Estimates, from a fitted model

compound | ML-estimated bandgap [electron-volts]
Li₂Sn₄O₉ 4.03
Sb0.5Bi1.5Te3 0.15
BeCu₁.₉Ag₀.₁GeTe₄ 0.85
Na₄LaTa₃Mo₆O₂₃ 1.33
TcAs3 0.41
CsCa₀.₃Sn₀.₇I₃ (Pnma) 1.86
LaTlMgSe₄ 1.68
K₂Ba₃(As₂O₇)₂ (P2₁2₁2₁) 4.76
Mn₀.₈Ag₀.₂O₂.₁₆H₀.₃₂ 1.21
Cu6NSe5Br 1.25
Tl₀.₉₈Li₀.₀₂InO₂ 2.59
CsBa₂Cl₅ 7.63
Mn₆CdSn₄S₁₄ 1.52
Sr₀.₉₅Ba₀.₀₅O 5.49
Ag₃BSe₃ 1.78
Zn₀.₉₁Ca₀.₀₉O 3.30
Cr1.9Bi0.1SiO4 2.86
In0.3Ga0.7S 2.27
Ga₀.₉₇B₀.₀₃N (P6₃mc) 3.41
SrSc₂Se₄ 1.81
KFe₃P₂Se₂O₁₃ 2.64
K₂Nb₂CdS₇ 1.79
Y₃AlO₆ 6.27
SrZnGeO₄ 4.79
Cs1.66Rb0.34SnI2Br4 (Fm-3m) 1.83
KRb₂IF₂ 6.24
Mg₀.₆Zn₀.₄O 5.32
LiB3P2O10 8.39
InP₀.₇Sb₀.₃ 0.82
Te₀.₉₈O₀.₀₂ 0.37
Nd₀.₀₂Ho₀.₉₈N 1.78
Bi₀.₀₆Sb₁.₉₄Te₃ 0.23